* monoclinic BaNb2O6 (barium metaniobate) (space group P21/c): ML-HSE06 hybrid DFT estimated bandgap energy 4.4 eV
* amorphous Hf67Al19S14 oxide: ML-r²SCAN with HSE06's shift (remark: a learned potential made the glass; this method failed a lab check) estimated Tauc gap energy E_T 5.6 eV
* tetragonal Sc7Ru2Se3S3(102) slab (space group I4/mmm): ML-r2SCAN meta-GGA workfunction 3.4 eV
* amorphous Si84Ba8Sr8 oxynitride with 15% N: ML-r²SCAN+rVV10 (remark: a learned potential made the glass) formation energy E_f -2.7 eV per atom
* TaAl3 on GaN(000-1): ML-r²SCAN with HSE06 band edges (remark: this method failed a lab check) Φ_Bn 0.2 eV
* NbTe2I2 (space group C2/m), (131) surface: ML-r²SCAN+rVV10 specific surface energy 0.2 J/m²
* rhombohedral La6Mg2Al2In4Ga9 (space group R-3m): ML-r2SCAN meta-GGA modulus of rigidity 41 GPa
* K in Ni at 850 K: ML-r2SCAN meta-GGA free energy of solute segregation to grain boundaries -2.0 eV
* crystalline Cu3Nb on a-Al2O3, interfacial oxygen 4.5 nm⁻²: ML-r2SCAN meta-GGA (remark: a learned potential made the glass) unrelaxed work of adhesion 2.8 J/m²
* Al (space group Fm-3m), dilute Hf solute: ML-r2SCAN meta-GGA enthalpy of solution from the pure element -1.1 eV
* tetragonal Sc2Ga3N5 (space group P42/mmc): ML-r2SCAN meta-GGA formation energy from the elements -1.0 eV per atom
* trigonal BaMgInSiAs (space group P3m1): ML-r2SCAN meta-GGA electronic contribution to the dielectric constant from r2SCAN 13